Crystal  Space group  Case  Method  Remark  Result
GaAs (001)–V₅Si₃ interface  -  -  ML-r²SCAN  -  interface energy 1.49 J/m²
CrFe₂B(100) slab  Pnma  -  ML-r²SCAN  -  work function 4.19 eV
titanium containing dissolved gold at 550 kelvin  -  -  ML-r²SCAN  -  free energy of segregation to grain boundaries -0.34 eV
rhombohedral Ge₄As₂Te₇ (0001) with a cubic Li₂S (111) overlayer  -  -  ML-r²SCAN+rVV10 with HSE06 band edges  -  valence offset (film less substrate) -0.93 eV
Y₄NiZn₃  Pmm2  -  ML-r²SCAN  -  energy of formation -0.36 eV per atom
YMgGe  I4/mmm  -  ML-GGA-PBEsol  -  resistivity at 300 K 31.8 μΩ cm
HgBe₄Te₄S  R3m  -  ML-r²SCANh  -  predicted band gap 1.95 eV
a-HfO₂/Sc₃Ca interface  -  -  ML-r²SCAN  a learned potential made the glass  unrelaxed work of separation 3.72 J/m²
non-crystalline SiO₂-BaO-B₂O₃ (molar ratio 69.5:25.3:5.3)  -  -  ML-r²SCAN+rVV10  a learned potential made the glass  density 3.21 g/cm³
Al12H14S2O3  P-1  -  ML-r²SCAN+rVV10  -  mean electron mass 1.50 electron masses
Li₃FeO₃  Pnma  Co_Li  an ML model of the study of a defect (r²SCAN+rVV10, against HSE06's band edges)  further charges may be stable  defect's formation energy in mid-gap, under the growth that favours it 1.12 eV
Mn₆Ir₉Pt₅C₂₀  Cmc2₁  -  ML-r²SCAN  -  plasma frequency 2.07 eV
a-ZrO₂/crystalline Zr₃AlN₄ interface, interfacial oxygen 7 nm⁻²  -  -  ML-r²SCAN  a learned potential made the glass  unrelaxed work of separation 5.08 J/m²
Cd₄Te₃S  P4̄3m  V_Te⁰, Te-rich  ML-r²SCAN+rVV10  -  defect formation energy 2.61 eV
InAs–Al₀.₅Ga₀.₅As₀.₁₈₇₅Sb₀.₈₁₂₅ heterointerface on GaSb(001)  -  -  ML-HSE06 with spin–orbit coupling  this method failed a lab check  hole barrier from the first layer into the second -0.32 eV
Au2Bi on α-Ga2O3(0001)  -  -  ML-r²SCAN  -  interface energy 0.99 J/m²